Estimates, from a fitted model

# ML-estimated band gap [eV]
YCsGeO4 (space group P21) | 5.36
Ta2K4S11 | 2.47
Sn0.74Ca0.26Se | 0.78
K2Sr0.99Eu0.01ZnSb2 | 0.86
K0.97Rb0.03ErS2 (space group R-3m) | 3.97
Rb3Ag9V4S16 | 1.46
SrSb2P4 | 1.07
PbS0.8Se0.2 | 0.36